A fitted model's guesses for real and hypothetical materials (not first-principles results):

When Cs2AsSe3 (P21/c, no. 14) is calculated with ML-r2SCAN+rVV10 shifted to the HSE06 gap, the refractive index in the long-wavelength limit is 2.22.

When NaAcTeSe (P-1, no. 2) is calculated with ML-r2SCAN+rVV10 shifted to the HSE06 gap, the refractive index in the long-wavelength limit is 2.40.

When CaTa3Ti2SnB4O18 (C2, no. 5) is calculated with ML-r2SCAN+U shifted to the HSE06 gap, the refractive index in the long-wavelength limit is 2.06.

When Tl2CaTe2 (R-3m, no. 166) is calculated with ML-r2SCAN shifted to the HSE06 gap, the refractive index in the long-wavelength limit is 3.08.

When Rb2TiTeS6 (R3, no. 146) is calculated with ML-r2SCAN shifted to the HSE06 gap, the refractive index in the long-wavelength limit is 2.62.

When double perovskite Cs2CuSbCl6 is calculated with ML-r2SCAN+U+rVV10 shifted to the HSE06 gap, the refractive index in the long-wavelength limit is 2.23.

When Sr2Ag2CdO2Se2 (I4/mmm, no. 139) is calculated with ML-r2SCAN shifted to the HSE06 gap, the refractive index in the long-wavelength limit is 2.49.

When Na2TlInTe4 (I-4, no. 82) is calculated with ML-r2SCAN+rVV10 shifted to the HSE06 gap, the refractive index in the long-wavelength limit is 2.62.

We ran ML-r2SCAN+rVV10 shifted to the HSE06 gap on In3NiAsSe8 (P222) and found that its refractive index in the long-wavelength limit is 2.91.

We ran ML-r2SCAN shifted to the HSE06 gap on NaCa2ReO6 (P21/c) and found that its refractive index in the long-wavelength limit is 2.15.

When BaSr3Mn2Sn6O12 (Pbcm, no. 57) is calculated with ML-r2SCAN shifted to the HSE06 gap, the refractive index in the long-wavelength limit is 2.28.

When Sr13H15IO4 (P1) is calculated with ML-r2SCAN+rVV10 shifted to the HSE06 gap, the refractive index in the long-wavelength limit is 1.93.

We ran ML-r2SCAN shifted to the HSE06 gap on Lu(OH)Se (P21/m, no. 11) and found that its refractive index in the long-wavelength limit is 2.29.

When Sr2Pm2Tl2AuI15 (P-31c, no. 163) is calculated with ML-r2SCAN+rVV10 shifted to the HSE06 gap, the refractive index in the long-wavelength limit is 2.14.

We ran ML-r2SCAN+rVV10 shifted to the HSE06 gap on Sc2Se2ICl (Pmm2, no. 25) and found that its refractive index in the long-wavelength limit is 2.42.

We ran ML-r2SCAN+rVV10 shifted to the HSE06 gap on KPuBr6 (C2, no. 5) and found that its refractive index in the long-wavelength limit is 2.08.

We ran ML-r2SCAN shifted to the HSE06 gap on ZnNiV2O7 (P21/c, no. 14) and found that its refractive index in the long-wavelength limit is 2.20.

We ran ML-r2SCAN+rVV10 shifted to the HSE06 gap on CsGdCdTe3 (Cmcm) and found that its refractive index in the long-wavelength limit is 2.51.

When Sr5ZrTi4O15 (P4/mmm, no. 123) is calculated with ML-r2SCAN shifted to the HSE06 gap, the refractive index in the long-wavelength limit is 2.18.

We ran ML-r2SCAN+rVV10 shifted to the HSE06 gap on HgPaSnCl6 (P312) and found that its refractive index in the long-wavelength limit is 1.88.

When Cs5CoH8 (Cmmm, no. 65) is calculated with ML-r2SCAN shifted to the HSE06 gap, the refractive index in the long-wavelength limit is 1.73.

We ran ML-r2SCAN+rVV10 shifted to the HSE06 gap on KGeAtCl2 (P-1, no. 2) and found that its refractive index in the long-wavelength limit is 2.14.

We ran ML-r2SCAN+U shifted to the HSE06 gap on GdBiFe2O6 (R3, no. 146) and found that its refractive index in the long-wavelength limit is 2.37.

We ran ML-r2SCAN+U shifted to the HSE06 gap on CsRb2MoO5 (I4/mcm, no. 140) and found that its refractive index in the long-wavelength limit is 1.73.